Estimated by a model fitted to DFT

ML-estimated DFT (r2SCAN) run on diamond-cubic elemental silicon, Vac_Si-mediated Cd_Si diffusion, 2+ charge state finished: migration barrier = 1.61 eV
ML-estimated hybrid DFT (HSE06) run on monoclinic zirconium oxide, Li–Li defect pair (Li_i–Li_i) finished: binding energy (Li_i[+] + Li_i[+] ⇌ (Li_i–Li_i)[2+], energy released on pairing) = -0.02 eV
ML-hybrid DFT (HSE06) run on 3C-gallium(III) phosphide, W–vacancy defect pair (WGa–VGa) finished: binding energy (neutral defects, energy released on pairing) = 2.21 eV
ML-hybrid DFT (HSE06) run on HfZrO4 (hafnium zirconate) [Pc], Ag–Na defect pair (Ag_Zr–Na_i), an ordered alloy (remark: shallow levels aren't counted) finished: donor ionization energy (+/0) = 4.98 eV